{"formula": "orthorhombic Cu2Ni3NbS8", "sg": "Pmna, #53", "xc": "ML-r2SCAN", "estimated band gap Eg [eV]": 0.0}
{"formula": "orthorhombic Cr3Ni5(131) surface", "sg": "Cmmm, #65", "xc": "an ML model of the study of adsorption in HSE06+D4 (starting from r2SCAN's structures)", "adsorption energy of hydrogen from HSE06 with the D4 dispersion correction [eV]": -1.0}